1. SrMo2O12As2(101) surface (space group #14): ML-r2SCAN E_surf 0.4 J m-2